Estimates from a network trained on simulations for real and hypothetical materials

We ran ML-DFT (r2SCAN) on K2SmYPd2O6 (space group C2/m) and found that its highest LO phonon frequency at Γ is 687 cm^-1.